Values estimated by a neural network for known or invented materials (not simulated directly).

With ML-DFT-HSE06, we obtain for Na$_{2}$LiYF$_{6}$ [No. 14] an electronic permittivity of 2.0.
Calculations on Ca(BH$_{4}$)$_{2}$ [No. 84] with ML-DFT-HSE06 yield an electronic permittivity of 2.7.
With ML-DFT-r2SCAN, we obtain for Na$_{2}$AlInTe$_{4}$ [No. 13] an electronic permittivity by r2SCAN of 7.3.
With ML-r2SCAN0, we obtain for Zn$_{2}$MoO$_{5}$ [No. 11] an electronic permittivity of 3.3.
Calculations on Pb$_{2}$ZrMnO$_{6}$ [No. 146] with ML-DFT-r2SCAN yield an electronic permittivity by r2SCAN of 6.5.
Calculations on Li$_{2}$CdGa$_{4}$H$_{16}$ [No. 102] with ML-DFT-HSE06 yield an electronic permittivity of 3.1.
Calculations on AgAl(SeO$_{4}$)$_{2}$ [No. 12] with ML-DFT-HSE06 yield an electronic permittivity of 2.9.
Calculations on MgFeGaO$_{4}$ [No. 91] with ML-r2SCAN+U and HSE06 yield an electronic permittivity of 3.9.
Calculations on Ca$_{3}$MgNb$_{4}$As$_{2}$O$_{19}$ [No. 164] with ML-DFT-HSE06 yield an electronic permittivity of 3.8.
Calculations on Cs$_{4}$BaBr$_{6}$ [No. 63] with ML-r2SCAN and r2SCAN+rVV10 yield an electronic permittivity of 2.7.
With ML-DFT-r2SCAN, we obtain for C$_{30}$H$_{22}$ [No. 2] an electronic permittivity by r2SCAN of 3.3.
Calculations on Ba16V2Pt7PbW3O38 [Amm2] with ML-DFT-r2SCAN yield an electronic permittivity of 5.6.